## ScCoGe (1 0 1) surface (No. 62)
ML-DFT (r2SCAN) results
r²SCAN ΔE_ads(F): -2.6 eV

## TaZnMo (0 1 3) surface (No. 42)
ML-DFT (r2SCAN) results
workfunction: 4.5 eV

## La29Hf9.2O61.8 glass
ML-r²SCAN with HSE06's shift results
remark: a learned potential made the glass; this method failed a lab check
predicted Tauc gap: 5.1 eV

## crystalline ZrIrC2 on amorphous ZrO2
ML-DFT (r2SCAN) results
remark: a learned potential made the glass
unrelaxed work of separation: 2.3 J/m^2